Estimated by a model fitted to DFT

Within ML-HSE06, the arsenic–tungsten complex (As_N–W_Al) in wurtzite aluminium nitride is found to have a binding energy of the complex (energy released on pairing) for As_N⁰ + W_Al²⁻ ⇌ (As_N–W_Al)²⁻ of 1.23 eV.

Within ML-HSE06, the carbon–silicon complex (C_Si–Si_i) in diamond cubic elemental silicon (Fd-3m, no. 227) is found to have a binding energy of the complex (energy released on pairing) for EF at the VBM of 0.77 eV.

Ba on Hf's site next to I on O's site in monoclinic HfO2 (P21/c) was studied in ML-predicted HSE06 (remark: shallow levels aren't counted), where its E(+/−) - E_VBM equals 1.93 eV.

Within ML-r2SCAN, Au migration by the interstitial mechanism in SiO2 (P3221) (α-quartz, charge +3) is found to have a migration barrier of 0.61 eV.

The sodium–fluorine complex (Na_Si–F_i) in hafnon (hafnium orthosilicate) was studied in surrogate HSE06 (remark: shallow levels aren't counted), where its E(2−/3−) - E_VBM equals 3.24 eV.

The cadmium–hafnium complex (Cd_Al–Hf_Al) in sapphire (aluminium oxide) was studied in ML-predicted HSE06 (remark: shallow levels aren't counted), where its E(+/0) - E_VBM equals 0.56 eV.

Carbon-vacancy-assisted migration of carbon-site hydrogen in carborundum (F-43m, no. 216) (3C, q = +1) was studied in ML-HSE06, where its migration barrier equals 2.88 eV.

The cadmium–rhenium complex (Cd_Zn–Re_Zn) in wurtzite zinc(II) oxide was studied in estimated HSE06, where its binding energy of the complex (energy released on pairing) for Cd_Zn⁰ + Re_Zn⁺ ⇌ (Cd_Zn–Re_Zn)⁺ equals 0.15 eV.

Within surrogate HSE06, the lithium–oxygen complex (Li_i–O_i) in monoclinic gallia is found to have a binding energy of the complex (energy released on pairing) for Li_i⁺ + O_i⁰ ⇌ (Li_i–O_i)⁺ of 0.31 eV.

Within ML-HSE06, the titanium–zinc complex (Ti_Zr–Zn_Zr) in m-zirconium oxide is found to have a binding energy of the complex (energy released on pairing) for EF at midgap of 0.27 eV.

Within ML-HSE06, a gallium-vacancy complex (Ga_C–V_C) in cubic diamond (carbon) is found to have a binding energy of the complex (energy released on pairing) for Ga_C⁰ + V_C⁰ ⇌ (Ga_C–V_C)⁰ of 7.66 eV.

Within ML-HSE06, the calcium–niobium complex (Ca_Sn–Nb_Sn) in rutile stannic oxide (remark: shallow levels aren't counted) is found to have an E(+/0) - E_VBM of 0.46 eV.

Within ML-estimated r2SCAN, gallium-vacancy-assisted migration of gallium-site zinc in gallium(III) nitride (P6_3mc, no. 186) (wurtzite, q = -3) is found to have a migration barrier of 2.2 eV.